Surrogate-model predictions

formula	space group	case	method	remark	result
4H-SiC	P63mc	Pd on Si's site next to vanadium (V, which isn't a vacancy) on Si's site	surrogate DFT-HSE06	-	pair binding energy for E$_{F}$ at midgap (> 0 is attractive) 0.48 eV
indium gallium zinc oxide (InGaZnO$_{4}$)	No. 10	P–Ta complex (P$_{O}$–Ta$_{In}$), alloy with ordered site occupancy	ML-DFT-HSE06	-	pair binding energy for neutral defects (> 0 is attractive) 1.84 eV
alpha-quartz SiO2	P3221	Be on Si's site next to interstitial Na	surrogate DFT-HSE06	-	pair binding energy for E$_{F}$ at the CBM (> 0 is attractive) 0.87 eV
cubic gallium monoarsenide	-	C atom occupying an As lattice site complexed with a vanadium interstitial	ML-DFT-HSE06	-	pair binding energy for neutral defects (> 0 is attractive) 1.7 eV
wurtzite gallium mononitride	-	Al–Hf complex (Al$_{Ga}$–Hf$_{Ga}$)	estimated DFT-HSE06	-	pair binding energy for E$_{F}$ at the CBM (> 0 is attractive) 0.02 eV
2H-WSe2	P63/mmc	Nb on W's site next to Ta on W's site	ML-DFT-HSE06	shallow levels aren't counted	transition level ε(-/2-) measured from the VBM 0.4 eV
monoclinic hafnium(IV) oxide	No. 14	O self-interstitial complexed with a vanadium interstitial	ML-estimated DFT-HSE06	-	pair binding energy for E$_{F}$ at midgap (> 0 is attractive) 1.86 eV
monoclinic ZrO2	P21/c	Cl on O's site next to interstitial Fe	ML-DFT-HSE06	-	pair binding energy for Fermi level at the host's own trapped hole's level (> 0 is attractive) -1.14 eV
zinc-blende InP	F-43m	F on P's site next to F on P's site	surrogate DFT-HSE06	-	pair binding energy for F$_{P}^{0}$ + F$_{P}^{0}$ → (F$_{P}$–F$_{P}$)$^{0}$ (> 0 is attractive) 0.98 eV
zinc-blende Si$_{0.5}$Ge$_{0.5}$	-	C–Se complex (C$_{Si}$–Se$_{Ge}$), alloy with ordered site occupancy	estimated DFT-HSE06	shallow levels aren't counted	transition level ε(+/0) measured from the VBM 0.52 eV
c-diindium trioxide	-	Mo–vacancy complex (Mo$_{In}$–V$_{O}$)	ML-estimated DFT-HSE06	shallow levels aren't counted	transition level ε(5+/4+) measured from the VBM 0.98 eV
bixbyite yttrium sesquioxide	-	migration of the Hf interstitial, charge state +4	estimated DFT-r2SCAN	-	migration barrier 2.05 eV
wurtzite aluminium nitride	-	As–Ti complex (As$_{N}$–Ti$_{Al}$)	surrogate DFT-HSE06	shallow levels aren't counted	transition level ε(+/0) measured from the VBM 3.54 eV
beta-gallium sesquioxide	-	Cu–Zr complex (Cu$_{Ga}$–Zr$_{Ga}$)	estimated DFT-HSE06	-	pair binding energy for Cu$_{Ga}^{0}$ + Zr$_{Ga}^{+}$ → (Cu$_{Ga}$–Zr$_{Ga}$)$^{+}$ (> 0 is attractive) 0.16 eV
θ-aluminum(III) oxide	-	diffusion of the Fe$_{Al}$-V$_{Al}$ complex, charge state -1	estimated DFT-r2SCAN	-	migration barrier 2.96 eV
hafnon (hafnium(IV) silicate)	-	O–Si complex (O$_{Hf}$–Si$_{Hf}$)	ML-predicted DFT-HSE06	shallow levels aren't counted	transition level ε(5-/6-) measured from the VBM 6.29 eV
rock-salt magnesium monoxide	-	migration of the Cl interstitial, charge state -1	ML-estimated DFT-r2SCAN	-	migration barrier 1.45 eV
HfZrO4	Pc	Sc on Hf's site next to a vacancy of Zr, an ordered alloy	ML-estimated DFT-HSE06	-	pair binding energy for Sc$_{Hf}^{0}$ + V$_{Zr}^{0}$ → (Sc$_{Hf}$–V$_{Zr}$)$^{0}$ (> 0 is attractive) 0.74 eV
alpha-SnO	P4/nmm	Hf on Sn's site next to interstitial Cr	estimated DFT-HSE06	shallow levels aren't counted	transition level ε(2+/+) measured from the VBM 0.47 eV
rutile tin(IV) oxide	No. 136	F–Mg complex (F$_{O}$–Mg$_{Sn}$)	estimated DFT-HSE06	shallow levels aren't counted	transition level ε(0/-) measured from the VBM 0.9 eV
Co	P63/mmc	I migration by the vacancy mechanism, hcp, on Co's site, paired with a vacancy of Co	ML-estimated DFT-r2SCAN	-	migration barrier 1.01 eV